Machine-learning estimates for materials that may not exist (not calculations):

ML-HSE06 predicts that TaLi2O3 (space group Fddd, no. 70) has an estimated energy gap of 1.46 eV.

ML-r2SCAN predicts that ZnCuMo4 (space group P4/mmm, no. 123) has an estimated energy gap of 0.00 eV.

ML-r2SCAN with HSE06 band edges gives a Zr2Ni/AlGaAs2(001) Schottky junction (remark: this method failed a lab check) an Ec − EF at the interface of 0.78 eV.

ML-r2SCAN with HSE06 band edges predicts that a TiB/GaN(000-1) Schottky junction (remark: this method failed a lab check) has an Ec − EF at the interface of 0.27 eV.

ML-HSE06 with spin–orbit coupling predicts that the junction between In0.5Ga0.5As0.125P0.875 and GaAs0.625P0.375, (001) orientation, at the in-plane lattice constant of GaAs0.4375Sb0.5625 (remark: this method failed a lab check) has a conduction band offset Ec(GaAs0.625P0.375) − Ec(In0.5Ga0.5As0.125P0.875) of -0.05 eV.

ML-r2SCAN+rVV10 gives KH(110)/Na3OCl(100) (remark: this method failed a lab check) a work per unit area to separate the interface into two free surfaces of 0.68 J/m2.

ML-r2SCAN predicts that Ir5PdAl6 (space group Cmmm) has an electron-phonon resistivity at 300 K of 9.5 μΩ·cm.

ML-r2SCANh gives NdBO3 (space group R-3c, no. 167) (remark: without LO-TO splitting) a highest optical phonon frequency at Γ of 1296 1/cm.

ML-r2SCAN predicts that RhGaBe2 (space group Fm-3m) has a formation enthalpy of -0.32 eV per atom.

ML-r2SCAN with HSE06 band edges gives a ScGa2/CdSe(10-10) Schottky junction (remark: this method failed a lab check) an Ec − EF at the interface of -0.27 eV.

ML-r2SCAN+rVV10 with HSE06 band edges predicts that CuPd(110) on CaZrO3(001) (orthorhombic perovskite structure) has an Ec − EF at the interface of 2.34 eV.

ML-r2SCAN with HSE06 band edges predicts that Hf2Si on H-terminated diamond(110) (remark: this method failed a lab check) has an Ec − EF at the interface of 4.84 eV.